Rough figures, taken from calculations and perturbed at random

alpha-Al2O3, Cu_{i}-N_{O} by approximate HSE06 (remark: N_O–Cu_i(+5) may not be converged) => transition level (+5/+3) below Ec 7.79 eV
HfO2 (Pca21), La on Hf's site next to Mg on Hf's site by approximate HSE06 => acceptor level (0/-1) above Ev 1.33 eV
GeO2 (P4_2/mnm), interstitial As diffusion, rutile, q = +3 by approximate r²SCAN => migration energy barrier along the [0 1 0] direction 2.18 eV
C (Fd-3m), S_{C}-N_{C} by approximate HSE06 (remark: N_C–S_C(-1) has rearranged away from the named sites) => transition level (+1/-1) above Ev 4.96 eV
GaN, V_{Ga}-C_{Ga} by approximate HSE06 => double acceptor level (-1/-2) above Ev 1.32 eV
SiC (F-43m), interstitial vanadium diffusion, 3C, q = +2, unpaired electrons: 3 by approximate HSE06 (remark: If the spin changes on the way, to 1 unpaired electrons, the barrier in r2SCAN could be as low as 2.49 eV; If the spin changes on the way, to 1 unpaired electrons, the barrier in HSE06 could be as low as 2.58 eV) => migration barrier in all three dimensions 2.77 eV
m-ZrO2, Ti_{Zr}-N_{O} by approximate HSE06 => transition level (+2/-1) above Ev 1.38 eV
C-type Sc2O3, V_{O}-V_{O} by approximate HSE06 => pairing energy for V_{O}⁺¹ + V_{O}⁺¹ → (V_{O}–V_{O})⁺² (energy released on pairing) -0.42 eV
ordered Hf0.5Zr0.5O2 (Pc), H_{i}-Mg_{Hf}, ordered alloy phase by approximate HSE06 (remark: the host may rearrange around Mg_Hf(0)) => pairing energy for neutral pair from neutral constituents (energy released on pairing) 4.94 eV
molybdenite (MoS2) (P6_3/mmc), Ti_{Mo}-N_{S} by approximate HSE06 => pairing energy for N_{S}⁻¹ + Ti_{Mo}⁻¹ → (N_{S}–Ti_{Mo})⁻² (energy released on pairing) -0.28 eV
NiSi2 (Fm-3m), interstitial B diffusion, fluorite-type by approximate r²SCAN => migration energy along at least the [1 0 0] direction 0.44 eV
β-Ga2O3 (C2/m), Al on Ga's site next to Ca on Ga's site by approximate HSE06 => pairing energy for neutral pair from neutral constituents (energy released on pairing) 0.07 eV